Estimated by a model fitted to DFT

When the fluorine–barium complex (FC–BaSi) in 4H-carborundum is calculated with surrogate HSE, the association energy (isolated defects minus complex) for E_F = E_v + E_g/2 is 4.43 eV.
We ran surrogate HSE on Lu on Hf's site next to a vacancy of Hf in monoclinic HfO2 [P21/c] and found that its association energy (isolated defects minus complex) for n-type limit, E_F = E_c is -0.67 eV.